{"formula": "SrGe2P2", "sg": "P42mc", "xc": "ML-r2SCAN+rVV10", "ΔEf [eV atom⁻¹]": -0.6}
{"formula": "amorphous Al97N3 at 2.344 g/cm³", "xc": "ML-r²SCAN", "remark": "a learned potential made the glass", "static relative permittivity": 16}
{"formula": "Ce(001)/lithium metasilicate-type Li₂SiO₃(100) stack", "xc": "ML-r2SCAN+rVV10 with HSE06 band edges", "n-type barrier height [eV]": 1.6}
{"formula": "orthorhombic V₂PdPt", "sg": "Cmmm", "case": "(0 4 1) surface", "xc": "ML-r²SCAN", "r²SCAN ΔE_ads(H) [eV]": -0.9}
{"formula": "triclinic Ga₁₂H₃₂Se₂N₄", "sg": "P1̄", "xc": "ML-r2SCAN+rVV10", "bulk modulus B [GPa]": 12}
{"formula": "two-layer Nb₂Te₆Ge", "xc": "ML-r2SCAN+rVV10", "remark": "this method failed a lab check", "ideal work of separation [J/m²]": 0.35}
{"formula": "F-43m TiCoSb(100) on Pnma YCuS2(100)", "xc": "ML-r2SCAN+rVV10 with HSE06 band edges", "valence band offset of TiCoSb with respect to YCuS₂ [eV]": 0.9}
{"formula": "InGaAs₂ channel with a Nb₀.₉Ta₀.₁O₂.₅ dielectric", "xc": "ML-r2SCAN with hybrid band edges", "remark": "a learned potential made the glass; this method failed a lab check", "conduction band offset of Nb₀.₉Ta₀.₁O₂.₅ with respect to InGaAs₂ [eV]": 1.4}
{"formula": "orthorhombic FrY₂CuS₄", "sg": "Cmcm", "xc": "ML-r2SCAN+rVV10", "me* [m_0]": 0.6}
{"formula": "cubic Y₆MgSe₈", "sg": "Fm3̄m", "xc": "ML-HSE06", "predicted energy band gap [eV]": 0.0}
{"formula": "monolayer ZrNCl supported on Ag(111)", "xc": "ML-r2SCAN+rVV10", "rigid work of separation [J/m²]": 0.4}
{"formula": "TiO₂(110) (P4₂/mnm)/cubic CdSe(110) stack", "xc": "ML-r2SCAN+rVV10 with HSE06 band edges", "valence band offset of TiO₂ with respect to CdSe [eV]": -2.1}